Approximate values from a learned model for possibly hypothetical materials (not first-principles results).

[ML-r2SCAN meta-GGA] (112)-oriented Bi₂₄V₂O₄₁ surface (space group C2, no. 5): ionization energy = 5.24 eV